formula	space group	theory	incompressibility [GPa]
Au3 Sb5 Te3 Y6	Cm	ML-r²SCAN	66